Machine-learning estimates, not calculations

- α-quartz SiO2 in P3_221, trigonal, Cu_Si–F_O complex: ML-estimated HSE06 (remark: shallow levels aren't counted) transition level above valence band (-1/-2) 4.2 eV
- alpha-Al2O3 in R-3c, rhombohedral, Ti_Al–Cr_i complex: ML-predicted HSE06 (remark: shallow levels aren't counted) transition level above valence band (+4/+3) 1.13 eV